Machine-learning estimates, not calculations

formula & method & remark & work of separation [J/m²] \\
\hline
Cr₃Si(110)/orthorhombic CaSnO₃(100) & ML-predicted r2SCAN+rVV10 & this method failed a lab check: work of separation & 3.3 \\
R-3m RbLuS2(0001) on R-3m Al4C3(0001) & ML-predicted r2SCAN+rVV10 & - & 0.3 \\